A machine-learned model estimated all of the following values to approximate the stated functional; they are not calculations or measurements. Some random noise has been added.

Estimated dopant segregation energy (positive if the dopant prefers the semiconductor interior to every interface site) for the Pt3Sn/Ge(001) heterointerface hosting a single C interstitial (remark: an idealized interface) (ML-r²SCAN): -2.6 eV.
Within the ML-HSE06 approximation, the binding energy (positive if they attract) (between neutral defects) for interstitial Cu next to Ge-site Mn in quartz-type GeO2 takes the value 3.8 eV.
For an overlayer of Ni(001) on TiO2-terminated BaTiO3(001) with 1.1e15 atoms/cm² of C at the buried interface (remark: this method failed a lab check: a work of adhesion's change between two substrates), the ML-r²SCAN+rVV10 relaxed separation work is 1.1 J m-2.
For MoN(0001) coated with Os(0001), with an amount of Cl equivalent to 0.77 ML at the boundary (remark: this method has passed no lab check, and failed one on pairs that react), ML-r²SCAN+rVV10 gives the work of adhesion (energy per area to part the interface into relaxed surfaces, leaving the impurity where the energy is lower) as about 2.0 J m-2.
If ML-r²SCAN is used for Sn substituting for Si at an interface site in the NbGe2/Si(110) stack (remark: an idealized interface), the resulting interface segregation energy (lowest-energy interface site minus semiconductor bulk site) is about -0.2 eV.
The table lists the ML-HSE06 stepwise interstitial binding energy for the Al interstitial bound to a monovacancy with two N substituted in its first shell in α-Ge (remark: all defects neutral) as 4.86 eV.
The pair binding energy (energy released on pairing) for neutral defects obtained with ML-HSE06 for the As–S complex (As_{Ge}–S_{i}) in zinc-blende Si0.5Ge0.5 (an ordered alloy) is 0.78 eV.
System: Mg on Ge's site next to Pd on Ge's site in diamond-cubic Ge (Fd-3m); functional: ML-HSE06; binding energy (positive if they attract) (between neutral defects): about 1.07 eV.
With exchange and correlation described by ML-HSE06, the binding energy of the complex for neutral pair from neutral constituents (positive if bound) for a defect pair of a hydrogen substitutional on oxygen and a phosphorus substitutional on oxygen in α-quartz germanium(IV) oxide (P3$_{1}$21, #152) is about 1.1 eV.
For reference, the ML-HSE06 pairing energy (energy cost of separating the pair) for neutral defects for a B–Ta defect pair (Bᵢ–Ta_{Ge}) in diamond-cubic Ge is 1.8 eV.
The ML-HSE06 result for the complex binding energy (positive = bound) for neutral defects of a palladium-on-silicon substitution complexed with a fluorine-on-germanium substitution in zinc blende GeSi (atomically ordered alloy) is 2.5 eV.
For a N-on-Ge substitution next to a Pd interstitial (N(Ge)–Pd(i)) in zinc-blende SiGe (F-43m, ordered alloy), the ML-HSE06 binding energy (positive if they attract) (between neutral defects) is about 1.7 eV.
Method: ML-HSE06; property: association energy (isolated defects minus complex) for neutral pair from neutral constituents; structure: the complex formed by palladium in an interstitial position and a niobium-for-hafnium substitution in m-hafnium dioxide; value: 0.9 eV.
At the ML-r²SCAN level, the interface segregation energy (lowest-energy interface site minus semiconductor bulk site) for the VIr/Si(001) heterointerface hosting a single Ti interstitial (remark: an idealized interface) is -1.9 eV.
What does ML-r²SCAN give for the relaxed interfacial work of separation of Cu(111) deposited over F at 0.14 monolayer coverage on Sc-terminated ScB2(0001) (remark: not checked against measurements)? 1.9 J m-2.
The ML-HSE06 result for the cluster binding energy (isolated neutral vacancy and dopants minus the neutral cluster) of the vacancy-dopant cluster C2In2V in Si-I is 3.7 eV.
According to ML-HSE06, the binding energy E_b (isolated defects minus complex) for neutral defects for substitutional Re on the Zn site next to substitutional As on the Te site in zincblende zinc telluride equals 2.26 eV.
For Pd on Si's site next to interstitial Cl in diamond cubic Si (Fd-3m), the ML-HSE06 Eb (neutral pair from neutral constituents, positive = bound) is 2.0 eV.
